Estimates for ideal, clean interfaces

orthorhombic V₆Si₅(010) covered by orthorhombic HfGe₂(010) was studied in ML-predicted r2SCAN+rVV10, where its work of interfacial separation equals 3.22 J/m2. cubic PtIn₂(110) covered by hexagonal TaB₂(10-12) was studied in ML-predicted r2SCAN+rVV10, where its work of interfacial separation equals 2.64 J/m2. rhombohedral SrCN₂(11-20) covered by cubic TmMg(100) was studied in ML-predicted r2SCAN+rVV10 (remark: this method failed a lab check: work of separation), where its work of interfacial separation equals 1.18 J/m2. tetragonal AgYTe₂(001) covered by cubic RbCl(100) was studied in ML-predicted r2SCAN+rVV10, where its work of interfacial separation equals 0.31 J/m2. rhombohedral Al₄C₃(0001) covered by rhombohedral Bi(0001) was studied in ML-predicted r2SCAN+rVV10 (remark: this method failed a lab check: work of separation), where its work of interfacial separation equals 0.44 J/m2. Within ML-predicted r2SCAN+rVV10, tetragonal BaSrTi₂O₆(100) [perovskite (110)] covered by cubic HfRu(110) (remark: this method failed a lab check: work of separation) is found to have a work of interfacial separation of 2.39 J/m2. R-3m RbLuO2(10-14) on Pmc21 ScAlN2(010) [wurtzite (10-10)] was studied in ML-predicted r2SCAN+rVV10, where its work of interfacial separation equals 1.3 J/m2. Within ML-predicted r2SCAN+rVV10, orthorhombic Ga(111) covered by orthorhombic IrSi(010) is found to have a work of interfacial separation of 2.56 J/m2. Within ML-predicted r2SCAN+rVV10, hexagonal MoN(10-11) covered by tetragonal Ta₂B(101) is found to have a work of interfacial separation of 5.31 J/m2. Within ML-predicted r2SCAN+rVV10, Fm-3m TiN(100) on Fd-3m LiGa(111) is found to have a work of interfacial separation of 1.16 J/m2. Within ML-predicted r2SCAN+rVV10, orthorhombic PtSi(100) covered by tetragonal HfSiS(001) is found to have a work of interfacial separation of 0.75 J/m2. trigonal BaMg₂P₂(0001) covered by orthorhombic BaI₂(001) was studied in ML-predicted r2SCAN+rVV10, where its work of interfacial separation equals 0.39 J/m2. I4/mmm Sr4P2O(101) on P63mc AlN(11-20) was studied in ML-predicted r2SCAN+rVV10, where its work of interfacial separation equals 1.61 J/m2. Within ML-predicted r2SCAN+rVV10, Ni(001) on Ti2N(110) (anti-rutile structure) (remark: this method has passed no lab check, and failed one on pairs that react) is found to have a work of separation (WoS) of 4.22 J/m2. Within ML-predicted r2SCAN+rVV10, C2/m NbAs2(20-1) on Fm-3m LuN(100) (remark: this method failed a lab check: work of separation) is found to have a work of interfacial separation of 1.31 J/m2. Within ML-predicted r2SCAN+rVV10, Pm-3m LaCd(111) on P4/mmm CoPt(101) is found to have a work of interfacial separation of 3.13 J/m2. triclinic HfZrO₄(001) [baddeleyite (001)] covered by tetragonal ZrSiS(001) was studied in ML-predicted r2SCAN+rVV10 (remark: this method failed a lab check: work of separation), where its work of interfacial separation equals 1.87 J/m2. Within ML-predicted r2SCAN+rVV10, Pm-3m BaSnO3(100) on R-3m RbLuSe2(0001) is found to have a work of interfacial separation of 0.77 J/m2. Fd-3m HfMo2(100) on P4/nmm ZrS(001) was studied in ML-predicted r2SCAN+rVV10, where its work of interfacial separation equals 2.72 J/m2. Within ML-predicted r2SCAN+rVV10, orthorhombic MoO₃(100) covered by cubic YMg(100) (remark: this method failed a lab check: work of separation) is found to have a work of interfacial separation of 5.95 J/m2. Within ML-predicted r2SCAN+rVV10, monoclinic Pb₂O₃(100) covered by tetragonal RuO₂(100) (remark: this method failed a lab check: work of separation) is found to have a work of interfacial separation of 1.1 J/m2. cubic LiZn(111) covered by hexagonal Ti₃Se₄(10-10) was studied in ML-predicted r2SCAN+rVV10, where its work of interfacial separation equals 1.22 J/m2. Within ML-predicted r2SCAN+rVV10, TiO₂(101) [P4₂/mnm] covered by hexagonal Ho(0001) (remark: this method failed a lab check: work of separation) is found to have a work of interfacial separation of 3.03 J/m2. cubic Co(111) covered by hexagonal NbSi₂(0001) was studied in ML-predicted r2SCAN+rVV10, where its work of interfacial separation equals 4.27 J/m2. orthorhombic MgB₄(100) covered by tetragonal CoGa₃(111) was studied in ML-predicted r2SCAN+rVV10 (remark: this method failed a lab check: work of separation), where its work of interfacial separation equals 1.61 J/m2. Within ML-predicted r2SCAN+rVV10, monoclinic Pt₃Si(10-1) covered by cubic TmIn₃(110) is found to have a work of interfacial separation of 3.15 J/m2. Within ML-predicted r2SCAN+rVV10, Im-3m Cs(110) on Cmcm SnSe(010) (remark: this method failed a lab check: work of separation) is found to have a work of interfacial separation of 0.56 J/m2. Within ML-predicted r2SCAN+rVV10, I41/amd Sn(110) on Fm-3m DyH2(111) is found to have a work of interfacial separation of 1.3 J/m2. Within ML-predicted r2SCAN+rVV10, hexagonal LaCu₂(10-11) covered by tetragonal NbPd₃(001) is found to have a work of interfacial separation of 3.14 J/m2. Within ML-predicted r2SCAN+rVV10, orthorhombic Bi₂O₂S(110) covered by orthorhombic Pt₃Ge₂(001) (remark: this method failed a lab check: work of separation) is found to have a work of interfacial separation of 0.87 J/m2. Within ML-predicted r2SCAN+rVV10, cubic LaSe(100) covered by rhombohedral SrSn₂As₂(0001) is found to have a work of interfacial separation of 0.74 J/m2. Within ML-predicted r2SCAN+rVV10, the Y-terminated YB₂(11−21)–CoAl(110) interface (remark: this method has passed no lab check, and failed one on pairs that react) is found to have a work of separation (WoS) of 1.89 J/m2.